Surrogate-model predictions

| compound | theory | work of separation per unit area [J m⁻²] |
|---|---|---|
| hexagonal V$_{2}$AlC(0001) on L12 ScRh$_{3}$(100) | surrogate r²SCAN+rVV10 | 5.89 |